Estimated by a model fitted to DFT

With estimated HSE06 hybrid DFT, we obtain for a complex of a Hf substitutional on Zn and a Cu substitutional on Zn in B4 ZnO (remark: shallow levels aren't counted) a double donor level (2+/+) above E_v of 1.87 eV.

Calculations on N diffusing interstitially in Al2O3 [R-3c] (corundum, +1 charge state) with ML-predicted r2SCAN meta-GGA yield a migration barrier of 2.75 eV.

With ML-HSE06 hybrid DFT, we obtain for Nb on Y's site next to interstitial Na in cubic Y2O3 [Ia-3] a binding energy of the complex for neutral defects (positive = bound) of 0.39 eV.

With ML-predicted HSE06 hybrid DFT, we obtain for a complex of interstitial Ni and interstitial Mn in diamond (C) (remark: shallow levels aren't counted) an acceptor level (0/−) above E_v of 4.54 eV.

Calculations on Cr migration by the interstitial mechanism in MgO [Fm-3m] (rock-salt, charge 0) with ML-estimated r2SCAN meta-GGA yield a migration barrier of 0.61 eV.

With surrogate HSE06 hybrid DFT, we obtain for a complex of a Mg substitutional on Hf and a Ca substitutional on Zr in ordered Hf0.5Zr0.5O2 [Pc] (alloy in an ordered configuration) a binding energy of the complex for Ca_Zr^{0} + Mg_Hf^{0} -> (Ca_Zr–Mg_Hf)^{0} (positive = bound) of 1.34 eV.

Calculations on a complex of interstitial Be and a substitutional Te dopant in diamond cubic Si with surrogate HSE06 hybrid DFT (remark: shallow levels aren't counted) yield a double donor level (2+/+) above E_v of 0.81 eV.

With ML-predicted HSE06 hybrid DFT, we obtain for a complex of a Sb substitutional on Si and a B substitutional on Si in zinc blende SiC a binding energy of the complex for n-type limit, E_F = E_c (positive = bound) of 0.62 eV.

Calculations on Ga diffusing interstitially in LiTaO3 [R3c] (rhombohedral, +3 charge state) with ML-estimated r2SCAN meta-GGA yield a migration barrier of 1.89 eV.

Calculations on a complex of a vacancy on the Ga sublattice and a La substitutional on Ga in wurtzite GaN with estimated HSE06 hybrid DFT (remark: shallow levels aren't counted) yield a donor level (+/0) above E_v of 0.93 eV.

Calculations on Fe migration by the vacancy mechanism in HfO2 [Pca21] (polar orthorhombic, on Hf's site, paired with a vacancy of Hf, charge -3) with ML-predicted r2SCAN meta-GGA yield a migration barrier of 2.78 eV.

With estimated HSE06 hybrid DFT, we obtain for a complex of a Ga self-interstitial and a Ba substitutional on Ga in monoclinic Ga2O3 a binding energy of the complex for Ba_Ga^{0} + Ga_i^{3+} -> (Ba_Ga–Ga_i)^{3+} (positive = bound) of 0.8 eV.

Calculations on a complex of a Nb substitutional on Zr and a Mg substitutional on Zr in monoclinic ZrO2 [P2_1/c] with estimated HSE06 hybrid DFT yield a binding energy of the complex for Mg_Zr^{2-} + Nb_Zr^{-} -> (Mg_Zr–Nb_Zr)^{3-} (positive = bound) of -0.3 eV.

With surrogate HSE06 hybrid DFT, we obtain for a complex of interstitial Li and a S substitutional on N in 2H-AlN (remark: shallow levels aren't counted) a donor level (+/0) above E_v of 4.73 eV.

Calculations on S diffusing interstitially in ZnTe [F-43m] (zinc-blende, -2 charge state) with ML-r2SCAN meta-GGA yield a migration barrier of 1.2 eV.

Calculations on a complex of a Sr substitutional on Ga and a Cu substitutional on Ga in zinc blende GaAs with ML-HSE06 hybrid DFT yield a binding energy of the complex for neutral defects (positive = bound) of 0.55 eV.

With ML-estimated HSE06 hybrid DFT, we obtain for Fe on B's site next to Mg on B's site in cubic BAs [F-43m] a binding energy of the complex for Fe_B^{+} + Mg_B^{-} + h⁺ -> (Fe_B–Mg_B)^{+} (positive = bound) of 0.52 eV.

Calculations on a complex of interstitial Fe and a N substitutional on Se in zinc blende ZnSe [F-43m] with estimated HSE06 hybrid DFT yield a binding energy of the complex for N_Se^{-} + Fe_i^{2+} -> (N_Se–Fe_i)^{+} (positive = bound) of 1.49 eV.

With ML-predicted HSE06 hybrid DFT, we obtain for a complex of a Sn substitutional on Si and a S substitutional on Si in zinc blende Si0.5Ge0.5 [F-43m] (alloy in an ordered configuration) a binding energy of the complex for S_Si^{2+} + Sn_Si^{0} -> (S_Si–Sn_Si)^{2+} (positive = bound) of 0.05 eV.

With ML-predicted HSE06 hybrid DFT, we obtain for B diffusing interstitially in WSe2 [P6_3/mmc] (bulk 2H, +1 charge state) a migration barrier of 1.23 eV.

With ML-r2SCAN meta-GGA, we obtain for W diffusing interstitially in ordered In0.5Ga0.5As [P-4m2] (ordered zinc-blende, +6 charge state) a migration barrier of 2.03 eV.

Calculations on a complex of interstitial Li and a substitutional P dopant in diamond-cubic Ge [Fd-3m] with estimated HSE06 hybrid DFT yield a binding energy of the complex for P_Ge^{+} + Li_i^{+} -> (P_Ge–Li_i)^{2+} (positive = bound) of -0.38 eV.

Calculations on a complex of an Y substitutional on In and a Si substitutional on In in c-In2O3 with ML-HSE06 hybrid DFT yield a binding energy of the complex for neutral defects (positive = bound) of 0.19 eV.

With ML-r2SCAN meta-GGA, we obtain for Br migration by the interstitial mechanism in SnO [P4/nmm] (tetragonal, charge +1) a migration barrier of 0.68 eV.

With ML-r2SCAN meta-GGA, we obtain for F diffusing interstitially in NiSi2 [Fm-3m] (fluorite-type) a migration barrier of 0.71 eV.

With surrogate HSE06 hybrid DFT, we obtain for a complex of a F self-interstitial and a C substitutional on Ca in fluorite CaF2 (remark: shallow levels aren't counted) a double donor level (2+/+) above E_v of 1.07 eV.

Calculations on Cr diffusing interstitially in BN [F-43m] (zinc-blende, +2 charge state) with ML-predicted r2SCAN meta-GGA yield a migration barrier of 2.44 eV.

Calculations on Ga diffusing interstitially in Cu2O [Pn-3m] (cuprite, +1 charge state) with ML-predicted r2SCAN meta-GGA yield a migration barrier of 0.65 eV.

Calculations on a complex of Si on the O site and a Hf substitutional on Si in sinoite (Si2N2O) with ML-HSE06 hybrid DFT yield a binding energy of the complex for Hf_Si^{2-} + Si_O^{2-} -> (Hf_Si–Si_O)^{4-} (positive = bound) of -0.43 eV.

Calculations on vacancy-assisted diffusion of substitutional Ta on Ag sites in Ag [Fm-3m] (fcc) with surrogate r2SCAN meta-GGA yield a migration barrier of 0.7 eV.

With ML-predicted HSE06 hybrid DFT, we obtain for a complex of an Y substitutional on W and a Cl substitutional on S in 2H-WS2 (remark: shallow levels aren't counted) an acceptor level (0/−) above E_v of 0.28 eV.

With ML-predicted r2SCAN meta-GGA, we obtain for Ca migration by the interstitial mechanism in YOF [R-3m] (rhombohedral, charge +2) a migration barrier of 1.94 eV.